These calculated values have been blurred a little, so none is exact.

The approximate hybrid DFT (HSE06) number for the segregation energy (from the interior of Ge) of substitutional Ga on Ge or Si sites at the Si₀.₅Ge₀.₅/Ge(001) interface (sheet concentration of 1.55×10¹⁴ atoms/cm²) (remark: the alloy is an ordered stand-in) is 0.0 eV.
Going by approximate DFT (r2SCAN), the segregation energy (from the interior of Si) for interstitial O at the Si₀.₇₅Ge₀.₂₅/Si(110) interface (sheet concentration of 1.19×10¹⁴ atoms/cm²) (remark: the alloy is an ordered stand-in) should be about -0.13 eV.
Estimated segregation energy (from the interior of Si) for substitutional Zn on Ge or Si sites at the Ge/Si(111) interface (sheet concentration of 1.95×10¹⁴ atoms/cm²) (approximate DFT (r2SCAN)): about -0.8 eV.
Result for interstitial Na at the Si₀.₅Ge₀.₅/Si(111) interface (sheet concentration of 1.95×10¹⁴ atoms/cm²) (remark: the alloy is an ordered stand-in), approximate hybrid DFT (HSE06) level, segregation energy (from the interior of Si0.5Ge0.5): about -0.04 eV.
For Br_i at the Ge/Si₀.₂₅Ge₀.₇₅(001) heterointerface (sheet concentration of 0.79×10¹⁴ atoms/cm²) (remark: the alloy is an ordered stand-in), the segregation energy (from the interior of Si0.25Ge0.75) expected from approximate DFT (r2SCAN) is about 0.05 eV.
We consider C in place of N at the interface of AlN on GaN(0001) (2.85×10¹⁴ per cm²), for which the approximate DFT (r2SCAN) segregation energy (from the interior of AlN) is -1.15 eV.
When Se replacing As or P at the interface of In₀.₅Ga₀.₅As grown on InP(001) (sheet concentration of 1.43×10¹⁴ atoms/cm²) is treated with approximate hybrid DFT (HSE06), the segregation energy (from the interior of InP) is -0.04 eV.
If approximate hybrid DFT (HSE06) is used for C replacing As or P at the interface of In₀.₅Al₀.₅As grown on InP(001) (sheet concentration of 1.43×10¹⁴ atoms/cm²), the resulting segregation energy (from the interior of In0.5Al0.5As) is about 0.17 eV.
For reference, the approximate hybrid DFT (HSE06) segregation energy (from the interior of Si0.25Ge0.75) for Ge on (001)-oriented Si₀.₂₅Ge₀.₇₅ with Ga occupying Ge or Si lattice sites at the interface (sheet concentration of 1.59×10¹⁴ atoms/cm²) (remark: the alloy is an ordered stand-in) is -0.1 eV.
The approximate hybrid DFT (HSE06) result for the segregation energy (from the interior of Si) of the Ge/Si(110) heterojunction with O incorporated interstitially at the interface (sheet concentration of 1.59×10¹⁴ atoms/cm²) is about 0.0 eV.
Modelling B in place of Ge or Si at the interface of Ge on Si(001) (1.69×10¹⁴ per cm²) with approximate DFT (r2SCAN), one finds that the segregation energy (from the interior of Ge) is about 0.12 eV.
For the segregation energy (from the interior of Al0.25Ga0.75As) of Sc in place of Al or Ga at the interface of Al0.25Ga0.75As on GaAs(001) (1.56×10¹⁴ per cm²), approximate hybrid DFT (HSE06) yields about 0.06 eV.
Q: What is the approximate DFT (r2SCAN) segregation energy (from the interior of Ge) for Al substituting for Ge at the interface between GaAs and the Ge(001) substrate (sheet concentration of 0.78×10¹⁴ atoms/cm²)? A: about -0.63 eV.
For the AlN/GaN(0001) heterostructure with an interfacial N atom replaced by P (sheet concentration of 2.85×10¹⁴ atoms/cm²), approximate DFT (r2SCAN) gives the segregation energy (from the interior of AlN) as about -1.52 eV.
For the segregation energy (from the interior of Ge) of Al substituting for Ge at the interface between GaAs and the Ge(001) substrate (sheet concentration of 1.55×10¹⁴ atoms/cm²), approximate DFT (r2SCAN) yields -0.7 eV.
If you need the segregation energy (from the interior of Ge) for Li as an interstitial at the interface of Ge on Si0.25Ge0.75(001) (0.79×10¹⁴ per cm²) (remark: the alloy is an ordered stand-in), approximate DFT (r2SCAN) gives about 0.07 eV.
For Al in place of Ga at the interface of InAs on GaSb(001) (1.33×10¹⁴ per cm²), the approximate DFT (r2SCAN) segregation energy (from the interior of GaSb) is about 0.0 eV.
Question: For Cu as an interstitial at the interface of In0.25Ga0.75N on GaN(0001) (0.95×10¹⁴ per cm²), what is the segregation energy (from the interior of GaN) in approximate DFT (r2SCAN)? Answer: -0.38 eV.
